## LiF(001) covered by La(001)
ML-r2SCAN+rVV10 results
remark: this method failed a lab check
contact angle: 129 degrees

## Sm3CoO6 [Cmc21]
ML-DFT-r2SCAN results
highest longitudinal phonon frequency at gamma: 648 cm-1

## Rb2WS3 [P-1]
ML-r2SCAN+rVV10 results
hole density of states mass: 4.6 m_e

## K2ScGaFe3O8 [P-3m1]
ML-r2SCAN+U results
log moment slope with log volume: 0.08